Estimated by a model fitted to DFT

Task: estimate the ML-r2SCAN+rVV10 result for I4/mcm TiSb2(101) on Pnnm FeAs2(010) (remark: this method failed a lab check: work of separation).
Answer: W_sep 1.7 J/m^2

Task: estimate the ML-r2SCAN+rVV10 result for C2/m CoGe(001) on P4/nmm NdSF(001) (remark: this method failed a lab check: work of separation).
Answer: W_sep 1.6 J/m^2

Q: What does ML-r2SCAN+rVV10 give for C2/m TaSb2(10-1) on P42/mnm MgF2(101) (remark: this method failed a lab check: work of separation)?
A: The W_sep is 0.3 J/m^2.

Q: What does ML-r2SCAN+rVV10 give for Rh(001) on Al2O3(11−20) (corundum structure) (remark: this method failed a lab check: a work of adhesion's change between two substrates)?
A: The W_sep is 1.6 J/m^2.

Q: What does ML-r2SCAN+rVV10 give for I4/mmm Mn2Au(001) on P63mc ZnO(11-20) (remark: this method failed a lab check: work of separation)?
A: The W_sep is 2.2 J/m^2.

Q: What does ML-r2SCAN+rVV10 give for the Au(111)/Zr-terminated Zr2SnC(0001) interface (remark: this method has passed no lab check, and failed one on pairs that react)?
A: The W_sep is 3.9 J/m^2.

Q: What does ML-r2SCAN+rVV10 give for a film of cubic ScPt3(110) on hexagonal PtSn(10-11)?
A: The W_sep is 3.4 J/m^2.

Q: What does ML-r2SCAN+rVV10 give for the Sn(100)/CoO-terminated PtCoO2(01−11) interface (remark: this method has passed no lab check, and failed one on pairs that react)?
A: The W_sep is 1.9 J/m^2.

Task: estimate the ML-r2SCAN+rVV10 result for a film of fcc Cu(100) on hexagonal MgB2(10-11).
Answer: W_sep 2.7 J/m^2

Q: What does ML-r2SCAN+rVV10 give for the Rh(001)/MoSi-terminated Mo3Si(001) interface (remark: this method has passed no lab check, and failed one on pairs that react)?
A: The W_sep is 5.1 J/m^2.

Task: estimate the ML-r2SCAN+rVV10 result for a film of cubic Rb2Se(111) on trigonal MgO2H2(0001).
Answer: W_sep 0.3 J/m^2

Task: estimate the ML-r2SCAN+rVV10 result for a film of CsCl-type TbZn(111) on fcc Rh(100).
Answer: W_sep 4.5 J/m^2

Task: estimate the ML-r2SCAN+rVV10 result for a film of tetragonal AgAlSe2(110) on trigonal SrGeTeO6(11-20).
Answer: W_sep 1.3 J/m^2

Q: What does ML-r2SCAN+rVV10 give for P63/mmc Tc(0001) on P212121 Ag2SiO3(001) (remark: this method failed a lab check: work of separation)?
A: The W_sep is 2.6 J/m^2.

Q: What does ML-r2SCAN+rVV10 give for P42/mnm IrO2(101) on Fm-3m HfN(100)?
A: The W_sep is 4.5 J/m^2.

Task: estimate the ML-r2SCAN+rVV10 result for a film of α-W(110) on cubic BN(111)A (remark: this method failed a lab check: work of separation).
Answer: W_sep 4.2 J/m^2

Task: estimate the ML-r2SCAN+rVV10 result for a film of tetragonal Ta2Se(001) on tetragonal CuAu(001).
Answer: W_sep 1.4 J/m^2

Q: What does ML-r2SCAN+rVV10 give for a film of tetragonal Ga2AsP(100) [zincblende (110)] on cubic Y2O3(110)?
A: The W_sep is 1.6 J/m^2.

Q: What does ML-r2SCAN+rVV10 give for the Mg(0001)/VB(111) interface (remark: this method has passed no lab check, and failed one on pairs that react)?
A: The W_sep is 2.4 J/m^2.

Q: What does ML-r2SCAN+rVV10 give for the Hf(0001)/VC(001) interface (remark: this method has passed no lab check, and failed one on pairs that react)?
A: The W_sep is 4.2 J/m^2.

Task: estimate the ML-r2SCAN+rVV10 result for a film of orthorhombic Cu2GeTe3(010) on P-AuBr(001) (remark: this method failed a lab check: work of separation).
Answer: W_sep 0.2 J/m^2

Q: What does ML-r2SCAN+rVV10 give for a film of orthorhombic Cu3Sn(001) on orthorhombic BiInO3(100) (remark: this method failed a lab check: work of separation)?
A: The W_sep is 1.1 J/m^2.

Q: What does ML-r2SCAN+rVV10 give for a film of cubic LaZn(100) on hexagonal MoS2(0001) (remark: this method failed a lab check: work of separation)?
A: The W_sep is 1.4 J/m^2.

Q: What does ML-r2SCAN+rVV10 give for R-3m LaCuO2(01-12) on I41/amd HfSiO4(100)?
A: The W_sep is 1.5 J/m^2.